crystal	symmetry	system	theory	remark	result
amorphous Hf84Zr12Ge4 oxide	-	-	ML-DFT-r2SCAN	a learned potential made the glass	static dielectric constant 19.3
Mg2TeS	I-42d	(110) surface	an ML model of the study of adsorption in HSE06 (starting from r2SCAN+rVV10's structures)	-	adsorption energy of S by HSE06 0.29 eV
monolayer GeS in contact with HfTe2	-	-	ML-r2SCAN+rVV10 with HSE06 band edges	this method failed a lab check	electron barrier 1.72 eV
Y2SiO4S	Pbcm	-	ML-DFT-r2SCAN	-	electronic permittivity 4.38